crystal; symmetry; system; functional; result
Pt2Pd2Al; P3m1; (11-20) surface; ML-r²SCAN; specific surface energy 1.71 J/m2
P4/nmm NaMgAs(101) on Fm-3m Li2S(111); -; -; ML-r2SCAN+rVV10 with HSE06 band edges; valence band step from Li2S to NaMgAs 1.87 eV